Crystal  Symmetry  System  Theory  Remark  Result
Y8ScZn22As3Ir4  Pmmn  -  ML-DFT-r2SCAN  -  light transmittance τv of a 10 nm layer 25.6 %
SrAu2In3  P6/mmm, No. 191  -  ML-DFT-r2SCAN  -  lightness (L*) 87.0
Mn2CoZn  P4/mmm, No. 123  -  ML-DFT-r2SCAN  -  universal anisotropy 1.34
STi2Cu9  P4/mmm  -  ML-DFT-r2SCAN  -  minimum plasma energy ħω_p 2.15 eV
Sr2Pd3O8  R-3m, No. 166  -  ML-r2SCAN with spin–orbit coupling  -  r2SCAN gap with SOC 0.95 eV
Li3P (lithium phosphide)  P63/mmc, No. 194  calculated at 300 K  ML-DFT-r2SCAN  -  phonon thermal conductivity κph in grains of size 100 nm 3.03 W/mK
Sc5Mg4Al  P4/mmm, No. 123  -  ML-DFT-r2SCAN  -  elastic stiffness constant C33 65 GPa
La2Co3Cu10Ag3  C2/m, No. 12  -  ML-DFT-r2SCAN  -  small-sphere absorption in water over the 400–700 nm range 17.9 μm²/μm³
W3Ir3Pt2  Pmmm, No. 47  -  ML-DFT-r2SCAN  -  lowest plasmon frequency 15.1 eV
BaZnNiF6  P312, No. 149  -  ML-r2SCAN+U  -  vt 2.21 km/s
Mg4CuZn2  P63/mcm, No. 193  -  ML-DFT-r2SCAN  -  spectral reflectance R(λ) at 450 nm 81.6 %
Sr2Ni3PdSb4  P-4m2, No. 115  -  ML-DFT-r2SCAN  -  spectral reflectance R(λ) at 550 nm 36.8 %
BeGeAsP  I212121  Au on Be's site  ML-DFT-HSE06  further charges may be stable  donor ionization energy (0/+) 1.15 eV
IrNbAl2  P4/mmm, No. 123  -  ML-DFT-r2SCAN  -  spectral reflectance R(λ) at 450 nm 48.8 %
Sr2DyBiS6  P21/c  -  ML-DFT-r2SCAN  -  largest phonon band gap 25 cm^-1
MgSnP2  I-42d  Sn vacancy, in the growth that favours it most  ML-r2SCAN+rVV10 with HSE06 band edges  further charges may be stable  formation energy E_f of the defect with charge +2 for a Fermi level at the top of the valence band 1.35 eV
Sr3Ca3La2Pt  I4/mmm, No. 139  -  ML-DFT-r2SCAN  -  ε2^inter(1.25 eV) 21.6
Ge2TiO6  Ibam, No. 72  -  ML-DFT-r2SCAN  -  energy of the next conduction band above the lowest one 0.04 eV
Pna21 CdP2(110) on Pbcn BiVO4(010)  -  -  ML-r2SCAN+rVV10  -  smallest cross-interface atomic separation 2.28 Å
LiRhO2  R-3m  -  ML-r2SCAN shifted to the HSE06 gap  -  direct absorption onset at α = 1 μm⁻¹ 3.56 eV
Sr2Ir5Ge4  Fmmm  -  ML-DFT-r2SCAN  -  unscreened Drude plasma energy 4.03 eV
La4Rh3Ga16  P4/mmm, No. 123  -  ML-DFT-r2SCAN  -  ε2^inter(1 eV) 37.7
RbCa2EuF8  P2/c, No. 13  -  ML-DFT-r2SCAN  -  density-of-states mass of conduction electrons 21.0 m0
CoGd3Er3SnO12  P-1  -  ML-r2SCAN+U  4f moments left out  energy gain of the FM state over the most stable alternative spin configuration -3 meV per magnetic atom
CaAgAs  P-62m, No. 189  -  ML-DFT-r2SCAN  probably metallic, and in good metals electrons carry most of the heat  κph,min 0.723 W/mK
Rb2SiO3 (rubidium metasilicate)  Cmcm, No. 63  -  ML-r2SCANh  -  ρ 3.82 g/cc
Pbam Bi2Al4O9(100) on Fm-3m MgO(100)  -  -  ML-r2SCAN+rVV10  -  smallest cross-interface atomic separation 2.33 Å
Pd2AlPb  Fm-3m, No. 225  -  ML-DFT-r2SCAN  -  universal anisotropy 2.60
CuNi2Ti2O7  Fmm2, No. 42  -  ML-r2SCAN+U  -  vm 3.94 km/s
tetragonal ZnF2(100) with a monoclinic Ni3Sn4(100) overlayer  -  -  ML-r2SCAN+rVV10  -  interface dipole barrier -1.39 eV
Sr8SiAl2  C2/m  -  ML-DFT-r2SCAN  -  elastic stiffness constant C13 11 GPa
CeIrAl3  Pnma, No. 62  -  ML-DFT-r2SCAN  -  solar absorptance αs (opaque) 45.1 %